# Neural-network predictions for known or invented materials

cubic calcium oxide (100) deposited on rhombohedral nickel chloride (0001) by ML-r²SCAN+rVV10 with HSE06 band edges → hole barrier from CaO into NiCl2 2.17 eV
monoclinic CaY2ZrTe6 [C2/m] by ML-r²SCAN+rVV10 → formation energy per atom -1.51 eV per atom
MnMoGa2Rh4O12 [P-6m2] by ML-HSE06 → estimated band gap 1.29 eV
interface of potassium tantalate with CaTi0.5Hf0.5O3 on La0.5Y0.5ScO3(001) by an ML model of a dielectric-dependent hybrid with spin–orbit coupling (remark: this method failed a lab check) → electron barrier from KTaO3 into CaHf0.5Ti0.5O3 0.95 eV
1L-TiS3 supported on zinc(10-10) by ML-r²SCAN+rVV10 with HSE06 band edges (remark: this method failed a lab check) → Schottky barrier height for electrons 0.21 eV
Se dissolved in Ag at 800 K by ML-r2SCAN → ΔG_seg at grain boundaries -0.31 eV
orthorhombic ZnLa2S4 [Pnma] by ML-r2SCAN → hole effective mass 1.41 m₀
iron(110) in contact with O-terminated PdCoO2(0001) (delafossite type) by ML-r²SCAN+rVV10 (remark: this method failed a lab check) → W_sep 4.04 J/m^2